Formula	Space group	System	Functional	Remark	Result
K4SiS4	Cc	-	ML-r2SCAN+rVV10	-	estimated band gap with spin-orbit coupling 3.45 eV
Rb8Mn9B2Se12S7	C2/c	-	ML-DFT-r2SCAN	-	elastic constant (C44) 9.0 GPa
film of CuAu(101) on MoSi2(110)	-	-	ML-r2SCAN+rVV10	this method failed a lab check	contact angle 19 degrees
AlPSe3Te	P1	-	ML-r2SCAN + spin-orbit coupling	-	conduction spin splitting coefficient α 0.0932 eV Å
Be5Te3Se2	I-4m2	Li on Be's site	ML-DFT-HSE06	further charges may be stable	transition level below conduction band (0/-1) 2.54 eV
TiCuTh intermetallic	Amm2	-	ML-DFT-r2SCAN	-	reflectance (550 nm) 63.3 %
Ca2MnGa3	Fmmm	-	ML-DFT-r2SCAN	-	states at the Fermi level 0.384 per eV per atom
Mn6Co12Ge6NO2	I4/mmm	-	ML-DFT-r2SCAN	-	resistivity times mean free path along worst axis 52 ×10⁻¹⁶ Ω m²